Estimated by a model fitted to DFT

We ran ML-predicted HSE06 on a nearest-neighbor pair of an extra, interstitial F atom and a vacant N site in α-GaN (remark: shallow levels aren't counted) and found that its location of ε(+2/0) above the valence band edge is 1.19 eV.
We ran ML-predicted HSE06 on the B_Al-Zn_Al pair in alpha-Al2O3 [R-3c] (remark: shallow levels aren't counted) and found that its ε(0/-1) referenced to the valence band edge is 1.46 eV.
When Sn on Hf's site next to interstitial H in monoclinic HfO2 is calculated with surrogate HSE06 (remark: shallow levels aren't counted), the thermodynamic charge transition level (-1/-3) from the valence band is 4.81 eV.
When the Ag_In substitutional defect next to the Fe interstitial in c-In2O3 is calculated with estimated HSE06 (remark: shallow levels aren't counted), the (+1/0) level measured from the valence band maximum is 1.64 eV.
We ran ML-HSE06 on Te substituting for Si paired with a single Na interstitial at nearest-neighbour distance in silicon (remark: shallow levels aren't counted) and found that its +3/+2 thermodynamic level (from VBM) is 0.23 eV.
We ran ML-HSE06 on the C interstitial as a nearest neighbour of substitutional La on the W site in 2H-WS2 [P63/mmc] (remark: shallow levels aren't counted) and found that its 0/-1 thermodynamic level (from VBM) is 1.24 eV.
When the N_i defect as a nearest neighbour of an extra Li atom between lattice sites in 4H-SiC [P63mc] is calculated with ML-estimated HSE06 (remark: shallow levels aren't counted), the location of ε(+1/0) above the valence band edge is 1.08 eV.
We ran ML-HSE06 on the 1NN complex of Cd at a site normally held by Ga with N occupying one O site in β-Ga2O3 (remark: shallow levels aren't counted) and found that its location of ε(+2/+1) above the valence band edge is 1.4 eV.